# Estimates from a network trained on simulations for known or invented materials (not first-principles results)

According to ML-r²SCAN, NiSO4 (Cmcm, orthorhombic) has a vibrational Helmholtz energy A_vib at 200 K of 87.2 meV/atom. According to ML-r2SCAN+rVV10, BaCd2Sb2 (P-3m1, trigonal) has a vibrational Helmholtz energy A_vib at 200 K of -24.6 meV/atom. According to ML-r2SCAN+U, La5Ce15Hf8O48 (C2/m, monoclinic) has a vibrational Helmholtz energy A_vib at 200 K of 39.9 meV/atom. According to ML-r²SCAN, Ca8Ac2Si41NiAu6 (P3m1, trigonal) has a vibrational Helmholtz energy A_vib at 200 K of 29.4 meV/atom. According to ML-r2SCAN+rVV10, Al2SbP (I-42d, tetragonal) has a vibrational Helmholtz energy A_vib at 200 K of 30.0 meV/atom. According to ML-r²SCAN, Rb8Dy7ErS16 (R-3m, rhombohedral) has a vibrational Helmholtz energy A_vib at 200 K of 2.4 meV/atom. According to ML-r²SCAN, BaGaH5 (Pnma) has a vibrational Helmholtz energy A_vib at 200 K of 123.3 meV/atom. According to ML-r²SCAN, ZnAlON (Pca21) has a vibrational Helmholtz energy A_vib at 200 K of 71.2 meV/atom. According to ML-r²SCAN, Cs3ScO(CO3)(O2)2 (P-1, triclinic) has a vibrational Helmholtz energy A_vib at 200 K of 47.5 meV/atom. According to ML-r²SCAN, CuMnCr4O8 (F-43m) has a vibrational Helmholtz energy A_vib at 200 K of 62.8 meV/atom. According to ML-r²SCAN, Mn2N (P-62m) has a vibrational Helmholtz energy A_vib at 200 K of 41.2 meV/atom. At the ML-r²SCAN level, Cd2ZnSe3 (Cmc21) shows a vibrational Helmholtz energy A_vib at 200 K of -9.1 meV/atom. At the ML-r²SCAN level, PbZn2F6 (P-31m, trigonal) shows a vibrational Helmholtz energy A_vib at 200 K of 20.1 meV/atom. According to ML-r2SCAN+rVV10, C8H4CrO4 (P2/c, monoclinic) has a vibrational Helmholtz energy A_vib at 200 K of 167.9 meV/atom. At the ML-r²SCAN level, CaAl2O4 (Cc, monoclinic) shows a vibrational Helmholtz energy A_vib at 200 K of 74.2 meV/atom. According to ML-r2SCAN+rVV10, BaSr4S5 (I4/mmm, tetragonal) has a vibrational Helmholtz energy A_vib at 200 K of 4.4 meV/atom. According to ML-r²SCAN, Pb10(PO4)6S (P-3, trigonal) has a vibrational Helmholtz energy A_vib at 200 K of 50.8 meV/atom. At the ML-r2SCAN+U level, YFe(BO3)2 (R-3, rhombohedral) shows a vibrational Helmholtz energy A_vib at 200 K of 88.9 meV/atom. According to ML-r²SCAN, Sc5Al3 (P63/mcm, hexagonal) has a vibrational Helmholtz energy A_vib at 200 K of 16.6 meV/atom. At the ML-r²SCAN level, Ni2GaSbO6 (R3, rhombohedral) shows a vibrational Helmholtz energy A_vib at 200 K of 62.5 meV/atom. According to ML-r2SCAN+rVV10, YTe2 (P4/nmm, tetragonal) has a vibrational Helmholtz energy A_vib at 200 K of -19.0 meV/atom. At the ML-r²SCAN level, Sc4In2Te9 (P-3c1, trigonal) shows a vibrational Helmholtz energy A_vib at 200 K of -14.1 meV/atom. At the ML-r²SCAN level, Ti3TeO8 (P1, triclinic) shows a vibrational Helmholtz energy A_vib at 200 K of 58.7 meV/atom. At the ML-r2SCAN+rVV10 level, Sn3O2(SO3) (Cmc21, orthorhombic) shows a vibrational Helmholtz energy A_vib at 200 K of 47.3 meV/atom.